Surrogate-model predictions

[surrogate r2SCAN+rVV10] Zr2Si(101) (I4/mcm) on top of MoSi2(101) (I4/mmm): work of separation = 3.7 J/m²
[surrogate r2SCAN+rVV10] I41/amd Mo2N(100) on Cmcm NiB(010): work of separation = 4.13 J/m²
[surrogate r2SCAN+rVV10] Pb(001) on Pd2Si(11−21) (Fe2P structure) (remark: this method has passed no lab check, and failed one on pairs that react): work of separation = 1.49 J/m²
[surrogate r2SCAN+rVV10] Fm-3m ZrN(100) on Fm-3m ScSb(100): work of separation = 1.25 J/m²
[surrogate r2SCAN+rVV10] FeAl6(100) (Cmcm) on top of CuAl(11-2) (C2/m): work of separation = 2.92 J/m²
[surrogate r2SCAN+rVV10] ZnAl2O4(110) (Fd-3m) on top of PbTe(110) (Fm-3m): work of separation = 0.67 J/m²
[surrogate r2SCAN+rVV10] Ti4O5(100) (I4/m) on top of ZrSiO4(100) (I4_1/amd) (remark: this method failed a lab check: work of separation): work of separation = 1.53 J/m²
[surrogate r2SCAN+rVV10] NbB2(10-11) (P6/mmm) on top of Pd3S(001) (Cmcm): work of separation = 2.99 J/m²
[surrogate r2SCAN+rVV10] Cu(001) on TiO2(110) (rutile structure) (remark: this method failed a lab check: a work of adhesion's change between two substrates): work of separation = 1.4 J/m²
[surrogate r2SCAN+rVV10] Co2FeAl(110) (Fm-3m) on top of Ag(111) (Fm-3m): work of separation = 2.82 J/m²
[surrogate r2SCAN+rVV10] ScGe2(021) (Cmcm) on top of SnO(001) (P4/nmm) (remark: this method failed a lab check: work of separation): work of separation = 0.72 J/m²
[surrogate r2SCAN+rVV10] Fd-3m MgCu2(100) on P-43m Cu3VSe4(100) (remark: this method failed a lab check: work of separation): work of separation = 1.2 J/m²
[surrogate r2SCAN+rVV10] F-43m CdS(111)A on R-3c Ga2O3(0001): work of separation = 0.56 J/m²
[surrogate r2SCAN+rVV10] Co(110) (Fm-3m) on top of Fe2B(101) (I4/mcm): work of separation = 4.12 J/m²
[surrogate r2SCAN+rVV10] TaSe3(001) (P2_1/m) on top of PbF2(110) (Fm-3m) (remark: this method failed a lab check: work of separation): work of separation = 0.26 J/m²
[surrogate r2SCAN+rVV10] Cu2CdSnS4(001) (I-42m) on top of Co3O4(100) (Fd-3m): work of separation = 1.55 J/m²